Machine-learning estimates, not calculations

{"formula": "AlAs", "case": "Li_Al-Sc_Al", "xc": "ML-predicted HSE06", "binding energy (positive if they attract) (Li_Al(-2) + Sc_Al(0) → Li_Al–Sc_Al(-2)) [eV]": 0.05}
{"formula": "baddeleyite-type HfO₂", "case": "Nᵢ-Niᵢ", "xc": "ML-estimated HSE06", "binding energy (positive if they attract) (N_i(-3) + Ni_i(+1) → N_i–Ni_i(-2)) [eV]": 1.5}
{"formula": "θ-Al2O3", "sg": "C2/m", "case": "Be on Al's site next to S on O's site", "xc": "ML-HSE06", "binding energy (positive if they attract) (between neutral defects) [eV]": 1.75}
{"formula": "α-quartz SiO₂", "sg": "P3₂21, trigonal", "case": "N_O-Cuᵢ", "xc": "ML-HSE06", "binding energy (positive if they attract) (N_O(-1) + Cu_i(-1) → N_O–Cu_i(-2)) [eV]": -0.25}
{"formula": "4H-SiC", "case": "B_C-Feᵢ", "xc": "surrogate HSE06", "binding energy (positive if they attract) (B_C(-1) + Fe_i(0) → B_C–Fe_i(-1)) [eV]": 0.32}
{"formula": "cubic BAs", "sg": "F-43m", "case": "vacancy of As next to interstitial Cr", "xc": "ML-predicted HSE06", "binding energy (positive if they attract) (Fermi level at mid-gap) [eV]": 2.69}
{"formula": "α-quartz GeO2", "sg": "P3121", "case": "Hf on Ge's site next to Sr on Ge's site", "xc": "ML-HSE06", "binding energy (positive if they attract) (Hf_Ge(0) + Sr_Ge(-2) → Hf_Ge–Sr_Ge(-2)) [eV]": 0.18}
{"formula": "wurtzite GaN", "sg": "P63mc", "case": "Sc on Ga's site next to interstitial O", "xc": "ML-estimated HSE06", "binding energy (positive if they attract) (Sc_Ga(0) + O_i(0) → Sc_Ga–O_i(0)) [eV]": 0.56}
{"formula": "monoclinic ZrO₂", "sg": "P2₁/c, monoclinic", "case": "B_Zr-La_Zr", "xc": "ML-predicted HSE06", "binding energy (positive if they attract) (between neutral defects) [eV]": 1.89}
{"formula": "Si", "case": "Te_Si-Mnᵢ", "xc": "estimated HSE06", "binding energy (positive if they attract) (between neutral defects) [eV]": 0.8}
{"formula": "zinc-blende ZnS", "case": "Be_Zn-Hf_Zn", "xc": "ML-estimated HSE06", "binding energy (positive if they attract) (Be_Zn(0) + Hf_Zn(0) → Be_Zn–Hf_Zn(0)) [eV]": 0.23}
{"formula": "MgO", "case": "La_Mg-Hᵢ", "xc": "surrogate HSE06", "binding energy (positive if they attract) (La_Mg(+1) + H_i(+1) → La_Mg–H_i(+2)) [eV]": -0.36}
{"formula": "zinc-blende SiGe", "case": "S_Ge-Fᵢ, ordered mixed crystal", "xc": "surrogate HSE06", "binding energy (positive if they attract) (between neutral defects) [eV]": 1.58}
{"formula": "InP", "case": "Nb_In-Nᵢ", "xc": "ML-predicted HSE06", "binding energy (positive if they attract) (Fermi level at the conduction band's bottom) [eV]": 0.76}
{"formula": "ZnO", "case": "As_Zn-Liᵢ", "xc": "estimated HSE06", "binding energy (positive if they attract) (Fermi level at the valence band's top) [eV]": -1.4}
{"formula": "AlN", "case": "Sc_Al-Beᵢ", "xc": "ML-estimated HSE06", "binding energy (positive if they attract) (Sc_Al(0) + Be_i(+2) → Sc_Al–Be_i(+2)) [eV]": 0.36}
{"formula": "A-La₂O₃", "case": "Al_La-Zn_La", "xc": "surrogate HSE06", "binding energy (positive if they attract) (between neutral defects) [eV]": 0.33}
{"formula": "HfZrO₄", "sg": "Pc, monoclinic", "case": "P_O-V_Zr, ordered mixed crystal", "xc": "surrogate HSE06", "binding energy (positive if they attract) (P_O(+3) + v_Zr(-4) → P_O–v_Zr(-1)) [eV]": 4.57}
{"formula": "beta-Si₃N₄", "case": "Br_N-Ti_Si", "xc": "surrogate HSE06", "binding energy (positive if they attract) (Fermi level at the conduction band's bottom) [eV]": 0.01}
{"formula": "diamond (C)", "case": "B_C-K_C", "xc": "ML-HSE06", "binding energy (positive if they attract) (Fermi level at mid-gap) [eV]": 0.62}
{"formula": "cubic Y₂O₃", "case": "B_Y-La_Y", "xc": "ML-HSE06", "binding energy (positive if they attract) (B_Y(+2) + La_Y(0) → B_Y–La_Y(+2)) [eV]": 0.53}
{"formula": "InGaZnO₄", "sg": "P2/m, monoclinic", "case": "Se_O-Si_In, ordered mixed crystal", "xc": "ML-HSE06", "binding energy (positive if they attract) (Se_O(0) + Si_In(+1) → Se_O–Si_In(+1)) [eV]": 0.32}
{"formula": "h-BN", "case": "Al_B-Sn_B", "xc": "ML-predicted HSE06", "binding energy (positive if they attract) (Al_B(0) + Sn_B(+1) → Al_B–Sn_B(+1)) [eV]": 0.11}
{"formula": "cubic In₂O₃", "case": "Sc_In-Naᵢ", "xc": "ML-HSE06", "binding energy (positive if they attract) (between neutral defects) [eV]": 0.12}
{"formula": "rutile SnO₂", "case": "N_O-Crᵢ", "xc": "surrogate HSE06", "binding energy (positive if they attract) (between neutral defects) [eV]": 1.45}
{"formula": "tetragonal SnO", "case": "Mg_Sn-Zr_Sn", "xc": "ML-predicted HSE06", "binding energy (positive if they attract) (Mg_Sn(-2) + Zr_Sn(0) → Mg_Sn–Zr_Sn(-2)) [eV]": 0.02}
{"formula": "ZnSe", "case": "Lu_Zn-N_Se", "xc": "estimated HSE06", "binding energy (positive if they attract) (between neutral defects) [eV]": 3.19}
{"formula": "Ge", "case": "S_Ge-Mnᵢ", "xc": "ML-HSE06", "binding energy (positive if they attract) (S_Ge(0) + Mn_i(0) → S_Ge–Mn_i(0)) [eV]": 1.31}
{"formula": "GaAs", "case": "C_As-Nb_Ga", "xc": "estimated HSE06", "binding energy (positive if they attract) (C_As(-1) + Nb_Ga(0) → C_As–Nb_Ga(-1)) [eV]": 0.08}
{"formula": "monoclinic Ga₂O₃", "case": "Be_Ga-Niᵢ", "xc": "surrogate HSE06", "binding energy (positive if they attract) (Be_Ga(-1) + Ni_i(+1) → Be_Ga–Ni_i(0)) [eV]": 1.06}
{"formula": "tetragonal SrTiO₃", "sg": "I4/mcm, tetragonal", "case": "Br_O-Fe_Ti", "xc": "estimated HSE06", "binding energy (positive if they attract) (Br_O(+2) + Fe_Ti(+1) → Br_O–Fe_Ti(+3)) [eV]": 0.26}